Estimates, from a fitted model

For each compound: ML-estimated melting point [K]; ML-estimated highest zone-center phonon frequency [meV]; ML-estimated α_L [×10⁻⁶ K⁻¹]
intermetallic ScNi4 is 1635, 40.1, 11.7
Si0.83Ge0.17 is 1475, 63.2, 3.1
intermetallic Sc3Al4Co8 is 1664, 45.6, 11.5
intermetallic NaGa2 is 746, 27.4, 27.9
AgBiS6Se2 is 671, 53.2, 16.1
KCaBr3 (potassium calcium bromide) is 916, 26.4, 32.5
Ta2B50 (tantalum boride) is 2217, 144, 6.2
ErZn2Cl7 is 667, 44.0, 22.6